# Neural-network predictions for known or invented materials (not simulated directly)

Task: estimate the ML-r²SCAN+rVV10 result for the (01-12) surface of CaY2Si2S8 (P3m1).
Answer: VBM depth below vacuum 5.95 eV

Q: What does an ML model of a dielectric-dependent hybrid with spin–orbit coupling give for the junction between Ba0.5Pb0.5Hf0.5Ti0.5O3 and Ba0.5Sr0.5Zr0.75Sn0.25O3 on SrHf0.75Ti0.25O3(001) (remark: this method failed a lab check)?
A: The conduction band offset of Ba0.5Sr0.5Zr0.75Sn0.25O3 with respect to Ba0.5Pb0.5Hf0.5Ti0.5O3 is 1.53 eV.

Task: estimate the ML-r²SCAN+rVV10 result for ordered BiIn2.25Ga0.75S6 (001) (Pm, No. 6).
Answer: E_surf 0.47 J/m^2

Q: What does ML-r²SCAN+rVV10 give for P6/mmm TiB2(0001) on P63/mmc MoTe2(0001) (remark: this method failed a lab check)?
A: The work of separation (WoS) is 1.90 J/m^2.